Predictions of a model fitted to DFT for known or invented materials (not simulated directly)

With ML-r2SCAN with spin–orbit coupling, we obtain for Ga6Au2AgLi3O12 (P-31m, No. 162) a k-linear conduction-band spin-splitting coefficient of 0.0000 eV Å.
Calculations on FeAg2C2O6 (R-3, No. 148) with ML-r2SCAN with spin–orbit coupling yield a k-linear conduction-band spin-splitting coefficient of 0.0000 eV Å.
Calculations on K2BaTa2O7 (R-3) with ML-r2SCAN with spin–orbit coupling yield a k-linear conduction-band spin-splitting coefficient of 0.0000 eV Å.
Calculations on AuKF4 (C2/c, No. 15) with ML-r2SCAN with spin–orbit coupling yield a k-linear conduction-band spin-splitting coefficient of 0.0000 eV Å.
Calculations on Ti4Sr3Cs2O11F2 (I4/mmm, No. 139) with ML-r2SCAN with spin–orbit coupling yield a k-linear conduction-band spin-splitting coefficient of 0.0000 eV Å.
With ML-r2SCAN with spin–orbit coupling, we obtain for RbGeClF2 (P2_1/m, No. 11) a k-linear conduction-band spin-splitting coefficient of 0.0000 eV Å.
With ML-r2SCAN with spin–orbit coupling, we obtain for LaRaF5 (C2/c, No. 15) a k-linear conduction-band spin-splitting coefficient of 0.0000 eV Å.
With ML-r2SCAN with spin–orbit coupling, we obtain for AgLaSrS2Se (Cmcm, No. 63) a k-linear conduction-band spin-splitting coefficient of 0.0000 eV Å.
Calculations on Sc2S3 (R-3c) with ML-r2SCAN with spin–orbit coupling yield a k-linear conduction-band spin-splitting coefficient of 0.0000 eV Å.
Calculations on HfPb3O8 (Immm, No. 71) with ML-r2SCAN with spin–orbit coupling yield a k-linear conduction-band spin-splitting coefficient of 0.0000 eV Å.
With ML-r2SCAN with spin–orbit coupling, we obtain for Pt2Rb2O3 (I2_13, No. 199) a k-linear conduction-band spin-splitting coefficient of 0.2371 eV Å.
With ML-r2SCAN with spin–orbit coupling, we obtain for IrRbK2O6 (Fm-3m, No. 225) a k-linear conduction-band spin-splitting coefficient of 0.0000 eV Å.
With ML-r2SCAN with spin–orbit coupling, we obtain for PbRb2OCl5 (Pnma, No. 62) a k-linear conduction-band spin-splitting coefficient of 0.0000 eV Å.
With ML-r2SCAN with spin–orbit coupling, we obtain for CdKRbBr4 (P2_1/m, No. 11) a k-linear conduction-band spin-splitting coefficient of 0.0000 eV Å.
Calculations on GeBN2Cl (P2_1, No. 4) with ML-r2SCAN with spin–orbit coupling yield a k-linear conduction-band spin-splitting coefficient of 0.0781 eV Å.
Calculations on ZnCaSb (C2/m, No. 12) with ML-r2SCAN with spin–orbit coupling yield a k-linear conduction-band spin-splitting coefficient of 0.0000 eV Å.
With ML-r2SCAN with spin–orbit coupling, we obtain for Se7H14F4Ru3 (P-1, No. 2) a k-linear conduction-band spin-splitting coefficient of 0.0000 eV Å.
With ML-r2SCAN with spin–orbit coupling, we obtain for C19H13IO (P-1, No. 2) a k-linear conduction-band spin-splitting coefficient of 0.0000 eV Å.
With ML-r2SCAN with spin–orbit coupling, we obtain for C7H4BrFN (P21/c) a k-linear conduction-band spin-splitting coefficient of 0.0000 eV Å.
With ML-r2SCAN with spin–orbit coupling, we obtain for Si18H10F4 (P-1) a k-linear conduction-band spin-splitting coefficient of 0.0000 eV Å.
With ML-r2SCAN with spin–orbit coupling, we obtain for CuCeBaS3 (P-1, No. 2) a k-linear conduction-band spin-splitting coefficient of 0.0000 eV Å.
Calculations on LiSrBO3 (P21/c) with ML-r2SCAN with spin–orbit coupling yield a k-linear conduction-band spin-splitting coefficient of 0.0000 eV Å.
Calculations on WHg2O4 (C2/c, No. 15) with ML-r2SCAN with spin–orbit coupling yield a k-linear conduction-band spin-splitting coefficient of 0.0000 eV Å.
With ML-r2SCAN with spin–orbit coupling, we obtain for PtTlPS4 (P4_2/mnm, No. 136) a k-linear conduction-band spin-splitting coefficient of 0.0000 eV Å.